Bi2TeO6(010)/Ge(100) interface by ML-r2SCAN+rVV10 with HSE06 band edges → valence offset (film less substrate) -2.45 eV
RbCl(100)/NaI(100) interface by ML-r2SCAN+rVV10 with HSE06 band edges → valence offset (film less substrate) -1.74 eV
XeIF7(001)/cubic CdS(111)A interface by ML-r2SCAN+rVV10 with HSE06 band edges → valence offset (film less substrate) -3.25 eV
Th2N2Te(101)/Sb2Te3(0001) interface by ML-r2SCAN+rVV10 with HSE06 band edges → valence offset (film less substrate) 0.55 eV
P-4m2 AlGaAs2(100) [zincblende (110)] on Pa-3 RuS2(100), fit 2 by ML-r2SCAN+rVV10 with HSE06 band edges → valence offset (film less substrate) 0.88 eV
Ba2MgWO6(110)/BAsO4(100) interface by ML-r2SCAN+rVV10 with HSE06 band edges → valence offset (film less substrate) 1.96 eV
Au2O3(010)/GeAsSe(001) interface, coincidence cell 2 by ML-r2SCAN+rVV10 with HSE06 band edges → valence offset (film less substrate) -0.21 eV
Li2AgSb(110)/HfS3(001) interface by ML-r2SCAN+rVV10 with HSE06 band edges → valence offset (film less substrate) 2.05 eV